Q: What does ML-r²SCAN with HSE06 band edges give for IrSn on Ge(111) (remark: this method failed a lab check)?
A: The electron Schottky barrier is 0.70 eV.

Task: estimate the ML-r²SCAN+rVV10 with HSE06 band edges result for a film of monoclinic Ga<sub>2</sub>O<sub>3</sub>(100) on TiPtSn(100).
Answer: band offset VBM(Ga<sub>2</sub>O<sub>3</sub>) − VBM(TiPtSn) -3.41 eV

Task: estimate the ML-r²SCAN+U result for a (010) slab of AlVO<sub>3</sub> in #2 (from the bulk band edges).
Answer: E<sub>vac</sub> − E<sub>VBM</sub> 5.57 eV

Task: estimate the ML-DFT-r2SCAN result for the interchange of one Cr atom and one Ir atom in MgCrIr₂ in P4/mmm, #123 (charge: 0).
Answer: energy required to interchange two atoms on nearby lattice sites 0.93 eV

Q: What does ML-r²SCAN+rVV10 give for Cs<sub>2</sub>MnSe<sub>2</sub> in #84?
A: The m<sub>h</sub>* is 8.4 m₀.

Q: What does ML-r²SCAN with HSE06 band edges give for VPt<sub>3</sub>/β-Ga<sub>2</sub>O<sub>3</sub>(100) (remark: this method failed a lab check)?
A: The electron Schottky barrier is 0.74 eV.

Task: estimate the ML-r²SCAN+rVV10 result for amorphous silicon aluminum barium titanium oxide (Si<sub>0.57</sub>Al<sub>0.28</sub>Ba<sub>0.08</sub>Ti<sub>0.07</sub>O<sub>1.78</sub>) (remark: a learned potential made the glass).
Answer: formation energy relative to the pure elements -3.09 eV atom⁻¹

Task: estimate the ML-DFT-r2SCAN result for Mn<sub>3</sub>Co<sub>2</sub>As<sub>5</sub> in #166.
Answer: G-modulus 57 GPa

Task: estimate the ML-DFT-HSE06 result for CsSrFe₃O₆ in P2₁, #4.
Answer: E<sub>f</sub> -1.97 eV atom⁻¹

Q: What does ML-DFT-r2SCAN give for CoAl on 4H-SiC(000-1)?
A: The interface energy E<sub>int</sub> is 1.69 J/m².

Task: estimate the ML-r²SCAN+rVV10 with HSE06 band edges result for a nitrogen substitutional on selenium (N<sub>Se</sub>) in In<sub>2</sub>GeSe in #122 (under the most favorable growth conditions for the defect) (remark: further charges may be stable).
Answer: formation energy (E<sub>F</sub> = E<sub>g</sub>/2) 2.22 eV

Q: What does ML-DFT-r2SCAN give for NiWO4 in P21/c?
A: The E<sub>f</sub> is -1.93 eV atom⁻¹.

Task: estimate the ML-r²SCAN+U result for Ca and Ti on each other's sites in CaTi4O8 in P-1 (charge: 0).
Answer: energy required to interchange two atoms on nearby lattice sites 1.85 eV

Task: estimate the ML-r²SCAN and HSE06 result for Na4InSbO6 in C2.
Answer: static dielectric constant ε<sub>0</sub> 8.8

Q: What does an ML model of the study of a defect (r²SCAN+rVV10, against HSE06's band edges) give for scandium at an interstitial site (Sc<sub>i</sub>) in Cu<sub>2</sub>SiTe<sub>3</sub> in #9 (remark: further charges may be stable)?
A: The formation energy of the defect with the Fermi level at mid-gap, under growth conditions that favour it is 3.06 eV.

Task: estimate the ML-DFT-r2SCAN result for a Sn<sub>3</sub>Al/a-Al<sub>2</sub>O<sub>3</sub> gate stack, interfacial oxygen 4.5 nm⁻² (remark: a learned potential made the glass).
Answer: unrelaxed interfacial separation energy per unit area 2.49 J/m²

Task: estimate the ML-r²SCAN+rVV10 with HSE06 band edges result for tellurium on the bismuth site (Te<sub>Bi</sub>) in Bi<sub>2</sub>GeTe<sub>4</sub> in #166 (remark: further charges may be stable).
Answer: (+/0) donor level above the valence band 0.63 eV

Task: estimate the ML-DFT-r2SCAN result for NbS/c-BN(001).
Answer: interface energy E<sub>int</sub> 3.35 J/m²

Q: What does ML-DFT-PBEsol give for a (111) slab of Hf<sub>2</sub>NbSn in #225?
A: The work function φ is 4.13 eV.

Task: estimate the ML-r²SCAN+rVV10 result for K<sub>6</sub>Na<sub>3</sub>AlSb<sub>4</sub> in #194.
Answer: electron effective mass m* 0.247 m₀

Task: estimate the ML-r²SCAN+rVV10 with HSE06 band edges result for a film of TlInTe<sub>2</sub>(100) on LiCl(100).
Answer: band offset VBM(TlInTe<sub>2</sub>) − VBM(LiCl) 2.52 eV

Q: What does ML-r²SCAN+rVV10 with HSE06 band edges give for monolayer ZrNCl in contact with In(101) (remark: this method failed a lab check)?
A: The electron Schottky barrier is 0.16 eV.

Q: What does ML-r²SCAN+rVV10 with HSE06 band edges give for a film of NaCl(100) on SrCaGe(001)?
A: The band offset VBM(NaCl) − VBM(SrCaGe) is -5.46 eV.

Task: estimate the ML-DFT-r2SCAN result for MgSeS<sub>3</sub> in #62.
Answer: m<sub>h</sub>* 1.26 m₀

Task: estimate the ML-DFT-r2SCAN result for a neutral nitrogen vacancy defect (Vac<sub>N</sub>) in Zr<sub>2</sub>TiN<sub>3</sub> in #139 (under nitrogen-rich conditions).
Answer: formation enthalpy 3.07 eV

Task: estimate the ML-r²SCAN+rVV10 result for amorphous La-Si-O (cation ratio La:Si = 92:8) (remark: a learned potential made the glass).
Answer: modulus of elasticity in tension 77 GPa

Q: What does ML-r²SCAN+D4 give for a (131) slab of Sc<sub>3</sub>Sb<sub>2</sub>Te in #63?
A: The γ<sub>surf</sub> is 0.78 J/m².

Task: estimate the ML-r²SCAN+rVV10 result for amorphous Zn72W14In14 oxide (remark: a learned potential made the glass).
Answer: formation energy relative to the pure elements -1.75 eV atom⁻¹

Task: estimate the ML-DFT-r2SCAN result for the (001) surface plane of SmFe₂Al in Pmma, #51.
Answer: work function φ 3.44 eV

Task: estimate the ML-DFT-r2SCAN result for Sr<sub>3</sub>Bi<sub>4</sub> in #63.
Answer: G-modulus 16.1 GPa

Q: What does ML-r²SCAN+rVV10 give for CaCN<sub>2</sub>(01-12) on top of Ge(111) (remark: this method failed a lab check)?
A: The work of interfacial separation is 0.75 J/m².

Q: What does ML-r²SCAN+rVV10 give for Rb2Li2US4 in C2/m?
A: The E<sub>f</sub> is -1.67 eV atom⁻¹.